ML-r²SCAN predicts that Rb6Ti2O7 (space group P21/c, monoclinic) has a highest polar longitudinal frequency of 832 cm-1.

ML-r²SCAN+rVV10 and r²SCAN predicts that CsYCdS3 (space group Cmcm, orthorhombic) has a highest polar longitudinal frequency of 324 cm-1.

ML-r²SCAN and HSE06 predicts that Gd2Cu(SO4)2(TeO3)2 (space group P-1) has a highest polar longitudinal frequency of 1247 cm-1.

ML-r²SCAN and r²SCAN+rVV10 predicts that In6GaBP8 (space group P-43m, cubic) has a highest polar longitudinal frequency of 531 cm-1.